Machine-learning estimates, not calculations

The Al_Hf substitutional defect in the first coordination shell of a vacant Hf site in monoclinic HfO2 was studied in estimated HSE06, where its complex binding energy, Al_Hf(-1) + v_Hf(0) → Al_Hf–v_Hf(-1) equals 0.77 eV.

Within ML-HSE06, a C_O substitution paired with an I atom occupying an O site in tetragonal rutile SnO2 is found to have a binding energy (attraction positive) for C_O(+4) + I_O(+1) → C_O–I_O(+5) of -0.61 eV.

Within surrogate HSE06, substitutional Ge on the Ca site directly beside the Ge-on-Ca substitution in α-CaF2 (remark: shallow levels aren't counted) is found to have a transition level above valence band (-2/-4) of 8.26 eV.

Within ML-predicted HSE06, the 1NN complex of P on the O sublattice with one In atom in place of a host Ga atom in monoclinic Ga2O3 is found to have a charge-conserving binding energy for In_Ga(0) + P_O(+1) → In_Ga–P_O(+1) of -0.05 eV.

Diffusing He interstitials, q = 0 in ZrO2 [P42/nmc] (tetragonal) was studied in surrogate r2SCAN, where its kinetic barrier to long-range diffusion equals 1.2 eV.

The first-neighbour pair formed by As at a site normally held by Si and B at a site normally held by Si in alpha-quartz SiO2 [P3221] was studied in estimated HSE06 (remark: shallow levels aren't counted), where its transition level above valence band (0/-2) equals 5.4 eV.

Mo on W's site next to interstitial Cu in tungstenite (WS2) [P63/mmc] was studied in estimated HSE06 (remark: shallow levels aren't counted), where its ε(+1/0) above the valence band maximum equals 1.25 eV.

Interstitial Cl adjacent to a vacancy left by a missing O atom in bixbyite In2O3 was studied in ML-estimated HSE06, where its association energy for v_O(+2) + Cl_i(+1) → v_O–Cl_i(+3) equals -0.42 eV.

Within estimated HSE06, N occupying one C site paired with one Cl atom in an interstitial position at nearest-neighbour distance in diamond (C) is found to have a binding energy (positive if they attract) (N_C(0) + Cl_i(0) → N_C–Cl_i(0)) of 3.5 eV.

Within ML-predicted HSE06, Cu on Sc's site next to Mn on Sc's site in bixbyite Sc2O3 (remark: shallow levels aren't counted) is found to have a depth of the +3/+2 level below the CBM of 5.66 eV.

Within surrogate HSE06, Al substituting for Zr paired with a N atom at an interstitial site in HfZrO4 [Pc] (an ordered alloy) is found to have a fixed-charge binding energy (q = +4) of 2.95 eV.

Within ML-estimated HSE06, lutetium replacing a zinc atom paired with a vacant zinc site in wurtzite ZnO (remark: shallow levels aren't counted) is found to have a thermodynamic charge transition level (0/-1) from the valence band of 0.75 eV.